- Fd-3m MgAl2O4(100) on P31c Si3N4(10-10): ML-r2SCAN+rVV10 with HSE06 band edges valence offset (film less substrate) -2.23 eV
- ZrP2S6 (space group P42/m), F_S, Δμ at the growth limit of lowest defect ΔH_f: ML-r2SCAN with HSE06 band edges (remark: further charges may be stable) formation energy with Fermi level in mid gap 1.14 eV
- Ta7Se4S9 (space group R3): ML-r2SCAN+rVV10 shear modulus 38.8 GPa
- Cmm2 V2MoO8(010) on I-42d MgSiAs2(001): ML-r2SCAN+rVV10 with HSE06 band edges valence offset (film less substrate) -1.37 eV
- amorphous Ge0.9Al0.1O1.95/ML MoS2: ML-r2SCAN with hybrid band edges (remark: a learned potential made the glass; this method failed a lab check) electron barrier 0.84 eV
- InGeSe (space group R-3m), Br_Se, Δμ at the growth limit of lowest defect ΔH_f: ML-r2SCAN+rVV10 with HSE06 band edges (remark: further charges may be stable) formation energy with Fermi level in mid gap 0.50 eV
- RuAl(110) on top of Nb2O5(110) (B-type pentoxide structure): ML-r2SCAN+rVV10 with HSE06 band edges electron barrier 0.85 eV
- PbBi2Ge2S8 (space group Cc): ML-r²SCAN energy of formation -0.44 eV per atom
- Sr2Au4Sn3In (space group R3): ML-HSE06 estimated band gap 0.00 eV
- BaPtAl (space group P4/m): ML-r²SCAN resistivity at 300 K 57 μΩ cm
- ZrS2(0001) with a Zr(10-10) overlayer: ML-r2SCAN+rVV10 with HSE06 band edges (remark: this method failed a lab check) electron barrier 0.22 eV
- 6H-SiC(000-1) contacted by LaPd5: ML-r2SCAN with HSE06 band edges (remark: this method failed a lab check) electron barrier 1.09 eV
- CrMnGaC (space group P63mc): ML-r²SCAN bulk modulus 146 GPa
- HoAuSn(100) with a VN(100) overlayer: ML-r2SCAN+rVV10 with HSE06 band edges (remark: this method failed a lab check; 4f levels left out) electron barrier 0.18 eV
- SrZnF4(001)/Cu2HgSiS4(110): ML-r2SCAN+rVV10 with HSE06 band edges valence offset (film less substrate) -4.51 eV
- Hf3O3N2 (space group Cm): ML-r²SCAN mean electron mass 1.22 electron masses
- Ag host with K solute at T = 450 K: ML-r²SCAN free energy of segregation to grain boundaries -0.88 eV
- VH2 on O-terminated diamond(111): ML-r2SCAN with HSE06 band edges (remark: this method failed a lab check) electron barrier 3.57 eV
- UAl (space group I213), (110) surface: ML-r²SCAN work function 3.56 eV
- FeTiN2 (space group P63/mmc), (10-14) surface plane: ML-r²SCAN work function 3.84 eV
- YP3O9 (space group Cc), (021) surface plane: ML-r²SCAN ionization potential 7.07 eV
- LiHgRhF6 (space group P-31c): ML-r²SCAN mean electron mass 0.88 electron masses
- amorphous B0.64Ta0.36O1.86: ML-r2SCAN+rVV10 (remark: a learned potential made the glass) density 4.54 g/cm³
- Ag3SnPbF15 (space group P212121): ML-r²SCAN hole mass 9.8 m_e